Estimates for ideal, clean interfaces

Calculations on Pm-3m CoGa(110) on F-43m InP(110) with ML-estimated r2SCAN+rVV10 (remark: this method failed a lab check: work of separation) yield a work of separation of 1.78 J/m².
Calculations on TiN(100) [Fm-3m]/Ge2Sb2Te5(0001) [P-3m1] with ML-estimated r2SCAN+rVV10 (remark: this method failed a lab check: work of separation) yield a work of separation of 0.61 J/m².
With ML-estimated r2SCAN+rVV10, we obtain for I41md TaAs(001) on P63mc CdSe(10-10) (remark: this method failed a lab check: work of separation) a work of separation of 1.3 J/m².
With ML-estimated r2SCAN+rVV10, we obtain for MnPt(001) [P4/mmm]/Ti(10-10) [P63/mmc] a work of separation of 4.57 J/m².
With ML-estimated r2SCAN+rVV10, we obtain for Li2Te(110) [Fm-3m]/ScNiBi(110) [F-43m] a work of separation of 1.28 J/m².
With ML-estimated r2SCAN+rVV10, we obtain for Ti2GaN(0001) [P63/mmc]/TiIr3(110) [Pm-3m] a work of separation of 6.33 J/m².
Calculations on SrF2(111) [Fm-3m]/BaSe3(100) [P-421m] with ML-estimated r2SCAN+rVV10 yield a work of separation of 0.47 J/m².
Calculations on Re(0001) [P63/mmc]/Lu2Si2O7(110) [C2/m] with ML-estimated r2SCAN+rVV10 (remark: this method failed a lab check: work of separation) yield a work of separation of 1.16 J/m².
Calculations on Na(111) [Im-3m]/Er2O2Se(0001) [P-3m1] with ML-estimated r2SCAN+rVV10 (remark: this method failed a lab check: work of separation) yield a work of separation of 0.78 J/m².
Calculations on W5Si3(100) [I4/mcm]/Pd(111) [Fm-3m] with ML-estimated r2SCAN+rVV10 yield a work of separation of 4.01 J/m².
With ML-estimated r2SCAN+rVV10, we obtain for I4/mmm Pa(101) on Fm-3m DyH2(111) a work of separation of 2.28 J/m².
With ML-estimated r2SCAN+rVV10, we obtain for Ni3Se2(10-11) [R32]/Ni(111) [Fm-3m] a work of separation of 2.45 J/m².